Estimates, from a fitted model

Columns: ML-estimated linear coefficient of thermal expansion [10⁻⁶ K⁻¹]; ML-estimated formation enthalpy [eV/atom]; ML-estimated room-temperature thermal conductivity [W/(cm K)]; ML-estimated point of fusion [K]; ML-estimated bulk modulus [gigapascals]
CoFe0.3Mn0.7O3 (cobalt iron manganese oxide) (Pnma, No. 62) = 10 -1.64 0.043 1543 180
Se1 Si1 = 10 -0.43 0.070 1113 27
Al2 Ba1 Se6 Si1 (R3, No. 146) = 12 -1.24 0.0073 1289 36
Lu-Sn compound LuSn (Pm-3m, No. 221) = 14 -0.72 0.26 1814 69
Zn2InAgSe4 (zinc indium silver selenide) = 7.1 -0.64 0.018 1333 53
KCaBr3 (potassium calcium bromide) = 33 -2.27 0.010 916 18
RbTiVO5 (rubidium titanium vanadium oxide) = 11 -2.77 0.020 1376 74
BSn2S (P63/mmc) = 12 -0.26 0.20 921 59